ML-DFT (r2SCAN) predicts that Sc2Ti3Fe5Ir3 in Cmcm has a G-modulus of 71 GPa.
ML-r2SCAN+U gives orthorhombic Sr12Ti8O27 in Pmn21 a G-modulus of 77 GPa.
ML-r2SCAN+rVV10 predicts that orthorhombic FrCa4Sn3Sb5 in Cmc21 has a G-modulus of 18 GPa.
ML-r2SCAN+rVV10 gives cubic GaIn5S8 in F-43m a G-modulus of 16 GPa.
ML-DFT (r2SCAN) predicts that cubic UZr3 in Ia-3d has a G-modulus of 39 GPa.
ML-DFT (r2SCAN) predicts that SrYCrRuO6 in P21 has a G-modulus of 85 GPa.
ML-r2SCAN+rVV10 predicts that monoclinic Ba3PtZrSe2S4 in P21/c has a G-modulus of 21 GPa.
ML-r2SCAN+rVV10 gives Y5Ta4Nb6N15 in P63mc a G-modulus of 176 GPa.
ML-DFT (r2SCAN) gives trigonal Ta5Ti2Ga3Mo5 in P3m1 a G-modulus of 86 GPa.
ML-r2SCAN+rVV10 predicts that monoclinic (H3O)Hf(H5O2)B5·2H2O in Pc has a G-modulus of 10 GPa.
ML-DFT (r2SCAN) gives trigonal MnCr6VTe12 in P312 a G-modulus of 26 GPa.
ML-r2SCAN+rVV10 gives rhombohedral MoH18C18S2O3 in R3c a G-modulus of 4.8 GPa.
ML-r2SCAN+U gives monoclinic K2NaGaO4 in P21/m a G-modulus of 22 GPa.
ML-DFT (r2SCAN) gives orthorhombic Ba2Mn3 in Immm a G-modulus of 12 GPa.
ML-DFT (r2SCAN) predicts that La5AgZn3 in P63/mcm has a G-modulus of 17 GPa.
ML-r2SCAN+rVV10 gives BaSb2As in C2/m a G-modulus of 19 GPa.
ML-r2SCAN+rVV10 predicts that Ga4LuBi2Te in I-42m has a G-modulus of 16 GPa.
ML-DFT (r2SCAN) gives orthorhombic ZrSn3O8 in P21212 a G-modulus of 85 GPa.
ML-DFT (r2SCAN) gives orthorhombic Ba2CaAu in Cmcm a G-modulus of 8 GPa.
ML-DFT (r2SCAN) predicts that trigonal Ce3TiSb2Bi2 in P3m1 has a G-modulus of 34 GPa.
ML-r2SCAN+U gives triclinic BaCaCo2F8 in P-1 a G-modulus of 22 GPa.
ML-DFT (r2SCAN) predicts that orthorhombic MgIn2Ga in Cmc21 has a G-modulus of 11 GPa.
ML-r2SCAN+rVV10 gives RhAuSeS2 in R-3m a G-modulus of 22 GPa.
ML-DFT (r2SCAN) gives tetragonal YBi2O4Cl in P4/mmm a G-modulus of 41 GPa.